amorphous Ta47B27Hf26 oxide / ML-r2SCAN+rVV10 (remark: a learned potential made the glass) / energy of formation -3.1 eV/atom
amorphous Fe0.69Ti0.16C0.15 / ML-DFT (r2SCAN) (remark: a learned potential made the glass) / energy of formation 0.1 eV/atom
amorphous In92Fe8 oxide / ML-r2SCAN+rVV10 (remark: a learned potential made the glass) / energy of formation -1.8 eV/atom
amorphous Al0.74Si0.15Hf0.11Ox / ML-r2SCAN+rVV10 (remark: a learned potential made the glass) / energy of formation -3.2 eV/atom
amorphous Co0.58B0.29Si0.13 / ML-DFT (r2SCAN) (remark: a learned potential made the glass) / energy of formation -0.1 eV/atom
amorphous As0.58Ba0.24Te0.18 / ML-r2SCAN+rVV10 (remark: a learned potential made the glass) / energy of formation -0.6 eV/atom
amorphous Se0.37As0.29Sb0.26Ge0.08 / ML-r2SCAN+rVV10 (remark: a learned potential made the glass) / energy of formation 0.0 eV/atom
amorphous Sn23Te77 / ML-r2SCAN+rVV10 (remark: a learned potential made the glass) / energy of formation 0.0 eV/atom
amorphous Ga72Zn16In12 oxide / ML-r2SCAN+rVV10 (remark: a learned potential made the glass) / energy of formation -1.9 eV/atom
amorphous Zr0.8Ta0.2Ox / ML-r2SCAN+rVV10 (remark: a learned potential made the glass) / energy of formation -3.5 eV/atom
amorphous Zr0.53Pb0.47Ox / ML-r2SCAN+rVV10 (remark: a learned potential made the glass) / energy of formation -2.7 eV/atom
amorphous Ga0.59In0.3Si0.11Ox / ML-r2SCAN+rVV10 (remark: a learned potential made the glass) / energy of formation -2.1 eV/atom